Ta4Ag2O11 in No. 9 by ML-r²SCAN => high-frequency dielectric constant ε∞ 5.49
Mg4Ge7Te8Se10 in No. 9, Se antisite on the Te site, in the growth that favours it most by ML-r2SCAN+rVV10 with HSE06 band edges (remark: further charges may be stable) => defect formation energy at mid-gap -0.03 eV
Ta2O5(100) covered by Sr(111) by ML-r2SCAN+rVV10 (remark: this method failed a lab check) => interfacial work of separation 1.62 J/m²
amorphous Lu11Ag65Se24 by ML-r2SCAN+rVV10 (remark: a learned potential made the glass) => mass density (ρ) 8.78 g/cm³
Ca(110) [Fm-3m] on a SnNb2O6(100) [C2/c] substrate by ML-r2SCAN+rVV10 with HSE06 band edges (remark: this method failed a lab check) => electron Schottky barrier 0.22 eV
amorphous Si97Al3 oxide by ML-r2SCAN+rVV10 (remark: a learned potential made the glass) => ΔEf -2.97 eV atom⁻¹
Sc2GeO5 in No. 141 by ML-r²SCAN => high-frequency dielectric constant ε∞ 3.82
Ag3Be6O6(FeO3) in P-62m, neutral O vacancy, O-rich by ML-HSE => defect formation enthalpy ΔHf 4.02 eV
Ag3Co5Cs2As5O20 in No. 82, (100) slab, from the bulk band edges by ML-r²SCAN => valence band maximum below the vacuum level 6.01 eV
MoP(0001) [P-6m2] on a ZnPdF6(0001) [R-3] substrate by ML-r2SCAN+rVV10 with HSE06 band edges (remark: this method failed a lab check) => electron Schottky barrier 0.59 eV
Ti3Al2MgO10 in No. 2, Ti diffusing interstitially, ion charge: 1, path: the easiest by ML-HSE06 on a learned potential's paths => migration energy 1.85 eV
Mo3AgY2P3O20 in No. 12 by ML-r²SCAN => B0 71 GPa
Au6Pt3Sr4Ba2 in No. 147 by ML-r²SCAN => formation energy from the elements -0.81 eV atom⁻¹
NaInO2 in No. 33 by ML-r2SCAN+rVV10 => shear modulus of elasticity 22.0 GPa
β-Al0.5In0.5GaO3/β-Al0.5Ga1.5O3 on β-Ga2O3(001) by an ML model of a dielectric-dependent hybrid with spin–orbit coupling (remark: this method failed a lab check) => barrier height for electrons going from β-Al0.5In0.5GaO3 to β-Al0.5Ga1.5O3 0.41 eV
CaO6 in No. 15 by ML-r²SCAN => average linear thermal expansivity at T = 300 K 35.3 ppm/°C